SiNb2O6 (P42/mnm) | ML-HSE06 | density: 5.54 g/cm³